Surrogate-model predictions

Calculations on P63mc BeO(0001)B on C2/c CaAl4O7(100) with surrogate r2SCAN+rVV10 yield a work of separation of 1.81 J/m².
With surrogate r2SCAN+rVV10, we obtain for Nb3Te4(10-10) (P63/m) deposited on LaCd(100) (Pm-3m) a work of separation of 1.63 J/m².
With surrogate r2SCAN+rVV10, we obtain for Ta2Ni(110) (I4/mcm) deposited on Na3As(10-10) (P63/mmc) (remark: this method failed a lab check: work of separation) a work of separation of 1.81 J/m².
With surrogate r2SCAN+rVV10, we obtain for Hf(0001) (P63/mmc) deposited on SrRuO3(010) (Pnma) a work of separation of 6.02 J/m².
With surrogate r2SCAN+rVV10, we obtain for ZnSnAs2(101) (I-42d) deposited on GaSb(110) (F-43m) a work of separation of 0.77 J/m².
Calculations on YAg(110) (Pm-3m) deposited on RbErS2(0001) (R-3m) with surrogate r2SCAN+rVV10 (remark: this method failed a lab check: work of separation) yield a work of separation of 0.26 J/m².
Calculations on TiAl(101) bonded to CuAl2-type W2B(101) with surrogate r2SCAN+rVV10 (remark: this method has passed no lab check, and failed one on pairs that react) yield a work of separation of 4.47 J/m².
With surrogate r2SCAN+rVV10, we obtain for Cmc21 WP2(021) on Pnma Co2Si(001) a work of separation of 3.29 J/m².
With surrogate r2SCAN+rVV10, we obtain for Al(110) (Fm-3m) deposited on CuAl2(211) (I4/mcm) a work of separation of 2.01 J/m².
Calculations on ZrRu(110) (Pm-3m) deposited on SrAl4O7(001) (C2/c) with surrogate r2SCAN+rVV10 (remark: this method failed a lab check: work of separation) yield a work of separation of 2.37 J/m².
With surrogate r2SCAN+rVV10, we obtain for Pd5B2(100) (C2/c) deposited on Ta5B6(010) (Cmmm) a work of separation of 4.19 J/m².
Calculations on Os(0001) on CeO2(110) (fluorite structure) with surrogate r2SCAN+rVV10 (remark: this method failed a lab check: a work of adhesion's change between two substrates) yield a work of separation of 1.72 J/m².
Calculations on MoO2(100) (P21/c) deposited on TiGa3(001) (I4/mmm) with surrogate r2SCAN+rVV10 yield a work of separation of 2.45 J/m².
Calculations on CaZrO3(100) (Pnma) deposited on BaMgF4(010) (Cmc21) with surrogate r2SCAN+rVV10 yield a work of separation of 1.07 J/m².
Calculations on Ca4As2O(001) (I4/mmm) deposited on BaTiO3(100) (P4mm) with surrogate r2SCAN+rVV10 yield a work of separation of 1.37 J/m².
With surrogate r2SCAN+rVV10, we obtain for Pm-3m YPt3(110) on Fm-3m Au(100) a work of separation of 3.32 J/m².